Estimated by a model fitted to DFT

1. o-hafnia in Pca21, orthorhombic, Al–O defect pair (Al_Hf–O_i): surrogate HSE06 binding energy (positive if they attract) (Al_Hf(-1) + O_i(-2) → Al_Hf–O_i(-3)) 0.2 eV